Estimated by a model fitted to DFT

rutile SnO2, nearest-neighbour pair of the Ge-on-Sn substitution and the Ta_Sn substitutional defect; estimated HSE06 (remark: shallow levels aren't counted); +2/+1 thermodynamic level below the CBM 2.79 eV
monoclinic HfO2, interstitial F next to interstitial Na; surrogate HSE06 (remark: shallow levels aren't counted); CBM-referenced depth of ε(+1/0) 4.63 eV
HfZrO4 (space group Pc), Ga on the Zr sublattice as a nearest neighbour of La at a site normally held by Hf, an ordered alloy; ML-HSE06 (remark: shallow levels aren't counted); depth of the -2/-4 level below the CBM 0.08 eV
4H-carborundum, interstitial vanadium next to a beryllium-on-silicon substitution; ML-estimated HSE06 hybrid DFT (remark: shallow levels aren't counted); donor ionization energy (+1/0) 1.74 eV
C (space group Fd-3m), interstitial Cl atom directly beside a vacancy on the C sublattice; ML-estimated HSE06 (remark: shallow levels aren't counted); charge transition level (0/-1) below the conduction band minimum 2.41 eV
hafnon, HfSiO4, Si on Hf's site next to interstitial F; estimated HSE06 (remark: shallow levels aren't counted); ε(-1/-2) measured down from the conduction band edge 1.55 eV
silicon, single Li interstitial paired with the Te_Si substitutional defect at nearest-neighbour distance; ML-predicted HSE06 (remark: shallow levels aren't counted); ε(+3/+2) measured down from the conduction band edge 0.91 eV
alpha-GaN, first-neighbour pair formed by the Co interstitial and a vacancy left by a missing Ga atom; ML-estimated HSE06 (remark: shallow levels aren't counted); ε(+1/0) measured down from the conduction band edge 2.1 eV